{"compound": "double-layer ZrVTe", "method": "ML-r²SCAN+rVV10", "remark": "this method failed a lab check", "interfacial work of separation [J/m²]": 0.410}
{"compound": "Ga0.75Al0.25Sb–GaSb0.9375As0.0625 heterointerface, pseudomorphic on InP(001)", "method": "ML-HSE06 with spin–orbit coupling", "remark": "this method failed a lab check", "ΔEv (Al0.25Ga0.75Sb relative to GaAs0.0625Sb0.9375) [eV]": -0.06}